Surrogate-model predictions

P63/mmc Nb2AlC(0001) on Fm-3m GdSb(100)
functional: estimated r2SCAN+rVV10
work of separation per unit area: 3.07 J/m^2